Formula & Space group & Case & Method & Remark & Transition level above valence band (0/-1) [eV] \\
\hline
Lu2CdSe4 & Fd-3m & Se on Cd's site & ML-r2SCAN with HSE06 band edges & further charges may be stable & 1.26 \\
BaMgF$_4$ (barium magnesium fluoride) & Cmc2$_1$, no. 36 & $\mathrm{O_{F}}$ & ML-HSE & further charges may be stable & 4.36 \\
Ca$_5$S$_4$Se & C2/m, no. 12 & $\mathrm{N_{Se}}$ & ML-HSE & further charges may be stable & 1.25 \\
Cd4TeSeS2 & I-42m & O on Te's site & ML-r2SCAN+rVV10 with HSE06 band edges & further charges may be stable & 2.00 \\
monoclinic indium niobate & - & $\mathrm{Pt_{Nb}}$ & ML-r2SCAN with HSE06 band edges & further charges may be stable & 1.93 \\
CsSnSe3 & P-1 & N on Se's site & ML-HSE & further charges may be stable & 1.50 \\
Cs2GaAlSe4 & C2/c & Cs vacancy & ML-HSE & further charges may be stable & 0.45 \\
Hf2N2Se & P-3m1 & Nb on Hf's site & ML-DD-RSH-CAM & further charges may be stable & 1.57 \\
Al$_2$As$_3$In & Cc, no. 9 & $\mathrm{Mg_{In}}$ & ML-r2SCAN+rVV10 with HSE06 band edges & further charges may be stable & 0.04 \\
GeO$_6$SrTe & P$\bar{6}$c2, no. 188 & $\mathrm{Sb_{Te}}$ & ML-r2SCAN with HSE06 band edges & further charges may be stable & 1.79 \\
InP & F-43m & In on P's site & ML-r2SCAN with HSE06 band edges & further charges may be stable & 0.99 \\
Al$_2$BaO$_6$Te & Pc, no. 7 & $\mathrm{Te_{Ba}}$ & ML-DD-RSH-CAM & further charges may be stable & 4.64 \\
In$_2$O$_7$Ti$_2$ & C2/m, no. 12 & $\mathrm{H_{i}}$ & ML-DD-RSH-CAM & further charges may be stable & 5.62 \\
CaAgSb & Pnma & Rh on Sb's site & ML-r2SCAN with HSE06 band edges & further charges may be stable & 0.04 \\
BBe$_2$NO$_6$ & P1, no. 1 & $\mathrm{Cu_{Be}}$ & ML-HSE & further charges may be stable & 3.50 \\
Hf$_3$O$_{12}$Y$_4$ & P$\bar{1}$, no. 2 & $\mathrm{Zr_{Hf}}$ & ML-r2SCAN with HSE06 band edges & further charges may be stable & 5.68 \\
CdMoTeO$_6$ (cadmium telluromolybdate) & P$\bar{4}$2$_1$m, no. 113 & $\mathrm{N_{O}}$ & ML-r2SCAN+rVV10 with HSE06 band edges & further charges may be stable & 1.40 \\
Mg4HgS5 & I4/m & Hg vacancy & ML-r2SCAN with HSE06 band edges & further charges may be stable & 0.30 \\
HfSe$_3$ (hafnium triselenide) & P2$_1$/m, no. 11 & $\mathrm{N_{Se}}$ & ML-DD-RSH-CAM & further charges may be stable & 0.44 \\
Sc$_2$O$_2$S (scandium oxysulfide) & P6$_3$/mmc, no. 194 & $\mathrm{C_{S}}$ & ML-r2SCAN with HSE06 band edges & further charges may be stable & 1.80 \\
Cd$_2$Li$_{14}$O$_9$ & P$\bar{3}$, no. 147 & $\mathrm{Cl_{O}}$ & ML-r2SCAN with HSE06 band edges & further charges may be stable & 4.32 \\
Be$_2$N$_2$Sr & I4/mcm, no. 140 & $\mathrm{Li_{Be}}$ & ML-HSE & further charges may be stable & 0.78 \\
AuI$_4$NaO$_{12}$ & P1, no. 1 & $\mathrm{F_{O}}$ & ML-r2SCAN with HSE06 band edges & further charges may be stable & 2.98 \\
Ag$_2$W$_2$O$_7$ (silver ditungstate) & P$\bar{1}$, no. 2 & $\mathrm{Ni_{W}}$ & ML-r2SCAN with HSE06 band edges & further charges may be stable & 0.65 \\
SrYF5 & C2/c & Li on Sr's site & ML-r2SCAN with HSE06 band edges & further charges may be stable & 2.46 \\
Al2SbAs & P-4m2 & C on Sb's site & ML-HSE & further charges may be stable & 0.04 \\
Cu2HfSe3 & C2/m & Cu vacancy & ML-r2SCAN with HSE06 band edges & further charges may be stable & 0.00 \\
GaAl3Te6 & P-1 & Ga vacancy & ML-HSE & further charges may be stable & 0.50 \\
As$_4$GeSnZn$_2$ & P$\bar{1}$, no. 2 & $\mathrm{Al_{Ge}}$ & ML-DD-RSH-CAM & further charges may be stable & 0.00 \\
HgMgTe$_4$Zn$_2$ & I$\bar{4}$2m, no. 121 & $\mathrm{Fe_{Mg}}$ & ML-HSE & further charges may be stable & 1.72 \\
Cs$_3$InSe$_6$Tm$_2$ & C2/m, no. 12 & $\mathrm{Zr_{In}}$ & ML-r2SCAN+rVV10 with HSE06 band edges & further charges may be stable; 4f levels left out & 2.17 \\
AgP$_{15}$ & P$\bar{1}$, no. 2 & $\mathrm{Ge_{P}}$ & ML-HSE & further charges may be stable & 0.63 \\